Calculated results with some random noise added

{"compound": "wurtzite GaN", "space_group": "P63mc", "system": "Be on Ga's site next to Sc on Ga's site", "method": "approximate HSE06", "complex binding energy (neutral pair from neutral constituents, positive = bound) [eV]": -0.14}
{"compound": "monoclinic ZrO2", "space_group": "P21/c", "system": "defect pair of an Al dopant on a Zr site and an Y dopant on a Zr site", "method": "approximate HSE06", "complex binding energy ((Al_{Zr}-Y_{Zr})′′ formed from Al_{Zr}′ + Y_{Zr}′, positive = bound) [eV]": 0.48}
{"compound": "θ-Al2O3", "space_group": "C2/m", "system": "F on O's site next to a vacancy of O", "method": "approximate HSE06", "complex binding energy ((F_{O}-V_{O})^• formed from F_{O}^• + V_{O}^×, positive = bound) [eV]": 0.31}
{"compound": "monoclinic HfO2", "system": "defect pair of a C dopant on an O site and a Ti dopant on a Hf site", "method": "approximate HSE06", "complex binding energy ((C_{O}-Ti_{Hf})′′ formed from C_{O}′′ + Ti_{Hf}^×, positive = bound) [eV]": 0.61}
{"compound": "diamond cubic Si", "space_group": "Fd-3m", "system": "defect pair of a substitutional In atom and interstitial H", "method": "approximate HSE06", "complex binding energy (neutral pair from neutral constituents, positive = bound) [eV]": 1.47}